# Approximate values from a learned model for possibly hypothetical materials

Task: estimate the ML-r2SCAN result for La$_{3}$Sb$_{2}$O(0 0 1) surface in Pnma, no. 62.
Answer: adsorption energy of H by r2SCAN -0.71 eV

Task: estimate the ML-RPBE result for the (100) surface of BaScMgSn2 in I-4m2.
Answer: adsorption energy of N by RPBE -1.14 eV